Learned estimates of DFT results (not calculations).

When Rb7SiGe2N70 [P21] is calculated with ML-r2SCAN, the effective mass of electrons is 20.5 m₀. We ran ML-r2SCAN on Sr3Pd2Zn3 [Cmcm] and found that its intraband plasma frequency is 3.14 eV. We ran ML-r2SCAN on Sr$_{3}$ZrSi$_{2}$Mo$_{3}$O$_{18}$ [P1, no. 1] (remark: without LO-TO splitting) and found that its highest Γ-point phonon frequency is 1036 cm⁻¹. When Y2Ni3Si5 [Ibam] is calculated with ML-r2SCAN, the formation energy from the elements is -0.80 eV/atom. We ran ML-r²SCAN with HSE06's shift on (SiO$_{2}$)$_{0.663}$(Y$_{2}$O$_{3}$)$_{0.227}$(WO$_{3}$)$_{0.11}$ glass (remark: a learned potential made the glass; this method failed a lab check) and found that its predicted Tauc-plot optical bandgap is 4.84 eV. We ran ML-r2SCAN on the Au host with Sn solute at T = 900 K and found that its grain boundary segregation free energy is -0.31 eV. When Br$_{O}$ in Cu$_{5}$AlO$_{4}$ [C2, no. 5] (defect formation energy minimized over growth conditions) is calculated with ML-r²SCAN with HSE06 band edges (remark: further charges may be stable), the midgap formation energy is 2.19 eV. We ran ML-r²SCAN with HSE06 band edges on N on O's site in KCuCO3 [P21/c] (in the growth that favours it most) (remark: further charges may be stable) and found that its midgap formation energy is 2.01 eV. When LiMgH3RhN3 [P-43m] is calculated with ML-r2SCAN, the effective mass of a hole (m*$_{h}$) is 1.27 m₀. We ran ML-r²SCAN with hybrid band edges on an amorphous Nb$_{0.7}$Zr$_{0.3}$O$_{2.35}$/single-layer WSe$_{2}$ stack (remark: a learned potential made the glass; this method failed a lab check) and found that its conduction band discontinuity ΔE$_{c}$ (positive if higher in the insulator) is -0.21 eV. When Ag at infinite dilution in Sr [P6$_{3}$/mmc, no. 194] is calculated with ML-r2SCAN, the impurity solution energy relative to its pure element is 0.19 eV. We ran ML-RPBE on Ru$_{3}$As$_{2}$(110) surface [Pm, no. 6] and found that its ΔE_H (RPBE) is -0.43 eV. We ran ML-r2SCAN on Ti$_{0.6}$Y$_{0.26}$B$_{0.14}$O$_{0.737}$N$_{0.708}$ glass (remark: a learned potential made the glass) and found that its dielectric constant κ (static) is 26.4. When Va$_{S}$ in Cs$_{2}$NiVS$_{4}$ [C2/c, no. 15] (defect formation energy minimized over growth conditions) is calculated with ML-r²SCAN with HSE06 band edges (remark: further charges may be stable), the midgap formation energy is 1.56 eV. We ran ML-r2SCAN on La$_{4}$PtIr$_{2}$(01$\bar{1}$17) surface [R$\bar{3}$m, no. 166] and found that its surface energy per unit area is 0.79 J/m^2. We ran ML-r2SCAN on V$_{5}$Nb$_{2}$ [P6/mmm, no. 191] and found that its formation energy from the elements is 0.05 eV/atom. When CuInS$_{2}$ (110) (I$\bar{4}$2d) with a ZnSb (100) (Pbca) overlayer is calculated with ML-r²SCAN+rVV10 (remark: this method failed a lab check), the work per unit area to separate the interface into two free surfaces is 0.62 J/m^2. When the Pt_Si + Si_Pt antisite pair in YMg$_{2}$Al$_{24}$SiPt [R32, no. 155] (charge: 0) is calculated with ML-r2SCAN, the antisite pair formation energy (nearby sites) is 0.10 eV. When CoCu$_{2}$Te$_{2}$(010) surface [Ibam, no. 72] is calculated with ML-r2SCAN, the CO adsorption energy (r2SCAN) is -0.56 eV. When SnO$_{2}$ (110) (P4$_{2}$/mnm) with a PdGa (111) (P2$_{1}$3) overlayer is calculated with ML-r²SCAN+rVV10 (remark: this method failed a lab check), the work per unit area to separate the interface into two free surfaces is 1.62 J/m^2. When a Pb (110) contact to single-layer ZrNCl is calculated with ML-r²SCAN+rVV10, the unrelaxed interfacial cleavage energy is 0.31 J/m^2. We ran ML-r²SCAN+rVV10 with HSE06 band edges on Sr$_{2}$GeSe$_{4}$ (010) (Ama2) with a ScB$_{2}$ (10$\bar{1}$1) (P6/mmm) overlayer (remark: this method failed a lab check) and found that its electron injection barrier is 0.52 eV. When (PbO)$_{0.91}$(ZrO$_{2}$)$_{0.09}$ glass is calculated with ML-r²SCAN+rVV10 (remark: a learned potential made the glass), the mass density is 7.81 g/cm³. We ran ML-r²SCAN+rVV10 with HSE06 band edges on monolayer SnSe on Pb(111) (remark: this method failed a lab check) and found that its electron injection barrier is 0.59 eV. We ran ML-r²SCAN+rVV10 on Cmmm Ta5B6(010) on Fm-3m BaF2(111) (remark: this method failed a lab check) and found that its work per unit area to separate the interface into two free surfaces is 0.92 J/m^2. We ran ML-r²SCAN on a learned potential's paths on Co vacancy diffusion in CoY [Pmma, no. 51] (path: the easiest) and found that its activation barrier for hopping is 1.19 eV. We ran ML-r²SCAN+rVV10 on the AgCN$_{2}$H$_{3}$ homobilayer (remark: this method failed a lab check) and found that its energy per unit area required to separate the layers is 0.357 J/m^2. We ran ML-r2SCAN on CaSi$_{2}$Sb [Im$\bar{3}$, no. 204] and found that its bulk modulus B is 51.7 GPa. We ran ML-r2SCAN on the (118) surface of KLa2Au4 [I4/mmm] and found that its E$_{vac}$ − E$_{F}$ is 2.67 eV. When I-42d CuGaSe2(110) on Pm-3m CsPbF3(100) is calculated with ML-r²SCAN+rVV10 (remark: this method failed a lab check), the work per unit area to separate the interface into two free surfaces is 0.41 J/m^2. When amorphous Zr95Si5 oxide is calculated with ML-r2SCAN (remark: a learned potential made the glass), the dielectric constant κ (static) is 23.1. We ran ML-r2SCAN on the AgSn/amorphous Al$_{2}$O$_{3}$ interface (remark: a learned potential made the glass) and found that its work of separation with slabs frozen at the interface geometry is 0.39 J/m^2.